ML estimates for possibly hypothetical materials (not first-principles results).

We ran ML-DFT (r2SCAN) on Sr₃Zn₅FeNi₁₆ (No. 74) and found that its rms electron group velocity at EF is 2.48 ×10⁵ m/s.
We ran ML-DFT (r2SCAN) on LaRuZn11 (C2/m) and found that its rms electron group velocity at EF is 4.60 ×10⁵ m/s.
We ran ML-DFT (r2SCAN) on Hf₂MgZr₉In₄ (No. 194) and found that its rms electron group velocity at EF is 2.51 ×10⁵ m/s.
We ran ML-DFT (r2SCAN) on SrCu₂Sn₂Pt₈Au₂ (No. 62) and found that its rms electron group velocity at EF is 4.47 ×10⁵ m/s.
When HfMg2ScTi2Cu3 (P31m) is calculated with ML-DFT (r2SCAN), the rms electron group velocity at EF is 2.43 ×10⁵ m/s.
When La2Rh2PtSi3 (Amm2) is calculated with ML-DFT (r2SCAN), the rms electron group velocity at EF is 4.11 ×10⁵ m/s.
When Mg₁₂In₃Au (No. 69) is calculated with ML-DFT (r2SCAN), the rms electron group velocity at EF is 9.8 ×10⁵ m/s.
We ran ML-DFT (r2SCAN) on SiNiErS3 (Cmcm) and found that its rms electron group velocity at EF is 3.14 ×10⁵ m/s.
When Zn₂NaPtO₆ (No. 146) is calculated with ML-r2SCAN+U, the rms electron group velocity at EF is 1.05 ×10⁵ m/s.
When Ba₄Zn₃Sn (No. 166) is calculated with ML-DFT (r2SCAN), the rms electron group velocity at EF is 4.39 ×10⁵ m/s.
We ran ML-DFT (r2SCAN) on ThHf2Co9 (R-3m) and found that its rms electron group velocity at EF is 1.81 ×10⁵ m/s.
When Mg₄RhPt₆As₆ (No. 11) is calculated with ML-DFT (r2SCAN), the rms electron group velocity at EF is 4.04 ×10⁵ m/s.
When ordered Ba₁.₇₅Ca₀.₂₅V₂Ge (No. 71) is calculated with ML-DFT (r2SCAN), the rms electron group velocity at EF is 1.91 ×10⁵ m/s.
We ran ML-DFT (r2SCAN) on La₂Y₃Pt₄ (No. 14) and found that its rms electron group velocity at EF is 2.22 ×10⁵ m/s.
We ran ML-r2SCAN+rVV10 on TeBi3 (Immm) and found that its rms electron group velocity at EF is 11.8 ×10⁵ m/s.
When Sc₈MnAg₂ (No. 12) is calculated with ML-DFT (r2SCAN), the rms electron group velocity at EF is 1.61 ×10⁵ m/s.
We ran ML-r2SCAN+rVV10 on GaNiSbTe₂Pt (No. 12) and found that its rms electron group velocity at EF is 4.95 ×10⁵ m/s.
When Ag₃As₂O₇ (No. 62) is calculated with ML-DFT (r2SCAN), the rms electron group velocity at EF is 1.36 ×10⁵ m/s.
We ran ML-DFT (r2SCAN) on H3RhZn3 (C2/m) and found that its rms electron group velocity at EF is 7.18 ×10⁵ m/s.
When Ba₈Tm₂Cu (No. 12) is calculated with ML-DFT (r2SCAN), the rms electron group velocity at EF is 2.00 ×10⁵ m/s.
When V4AuAl (P4/mmm) is calculated with ML-DFT (r2SCAN), the rms electron group velocity at EF is 2.58 ×10⁵ m/s.
We ran ML-DFT (r2SCAN) on Ba₃Pd₅ (No. 43) and found that its rms electron group velocity at EF is 3.32 ×10⁵ m/s.
When LaPt5Ge3 (Cmcm) is calculated with ML-DFT (r2SCAN), the rms electron group velocity at EF is 4.09 ×10⁵ m/s.
We ran ML-DFT (r2SCAN) on Sr₂AuSb₃ (No. 8) and found that its rms electron group velocity at EF is 4.33 ×10⁵ m/s.
We ran ML-DFT (r2SCAN) on Ti₈MoSi₂ (No. 12) and found that its rms electron group velocity at EF is 1.64 ×10⁵ m/s.
We ran ML-DFT (r2SCAN) on Ta₁₂GaSn₃ (No. 47) and found that its rms electron group velocity at EF is 2.35 ×10⁵ m/s.
We ran ML-DFT (r2SCAN) on Re₃Ru₂OsB₉ (No. 160) and found that its rms electron group velocity at EF is 5.20 ×10⁵ m/s.
When Ba₂CuAl (No. 123) is calculated with ML-DFT (r2SCAN), the rms electron group velocity at EF is 4.75 ×10⁵ m/s.
We ran ML-DFT (r2SCAN) on Ta₁₁Al₄ (No. 10) and found that its rms electron group velocity at EF is 2.35 ×10⁵ m/s.
When Ti₄FeSn (No. 124) is calculated with ML-DFT (r2SCAN), the rms electron group velocity at EF is 1.84 ×10⁵ m/s.
When Ca₁₅PrNi₂Ru₂O₂₀ (No. 99) is calculated with ML-DFT (r2SCAN), the rms electron group velocity at EF is 1.79 ×10⁵ m/s.
When Zr₄AuZnC₂ (No. 187) is calculated with ML-DFT (r2SCAN), the rms electron group velocity at EF is 3.43 ×10⁵ m/s.